Estimates, from a fitted model

Table. ML-estimated modulus of compression [GPa].
Zn₂FeH₆ (Fm3̄m, No. 225) 77
NdCrAs₃ 100
Ba₀.₉₇Ca₀.₀₃ 9.5
MnAuTe₄ 38.2
IrTiP 227
HfSbAu 117
Sb₀.₀₂₂₂Nb₁.₀₈₇₈O (P4/nmm, No. 129) 232
LaNi₀.₇₇₂₈Sc₀.₀₆₇₂Bi₂.₀₄ 71